Machine-learning estimates, not calculations

## hexagonal Hf₃Al₃C₅(0001) on a cubic Ca(110) substrate
ML-r²SCAN+rVV10 results
work of separation: 1.7 J/m²

## C2/m NbAs2(20-1) on P6222 NbGe2(10-10)
ML-r²SCAN+rVV10 results
work of separation: 2.3 J/m²

## P63/mmc Ti(10-10) on P-6m2 LiPd(0001)
ML-r²SCAN+rVV10 results
work of separation: 4.2 J/m²

## Pm-3m NdHg(110) on Pm-3m SrTiO3(100)
ML-r²SCAN+rVV10 results
remark: this method failed a lab check: work of separation
work of separation: 1.9 J/m²